Ga (010)–GaTe monolayer interface by ML-r2SCAN+rVV10 => unrelaxed work of separation W_sep 0.41 J/m2
CsK3Mg2As3P (Cm), Mg–Cs antisite pair, charge: 0 by ML-r2SCAN+rVV10 => formation energy of a close antisite pair 2.03 eV
crystalline W3Au on amorphous HfO2 by ML-r2SCAN (remark: a learned potential made the glass; this method failed a lab check) => effective work function (EWF) 4.21 eV
MnFe3ScIn3O12 (Pmma) by ML-r2SCAN+U => conduction-band effective mass 4.4 m_0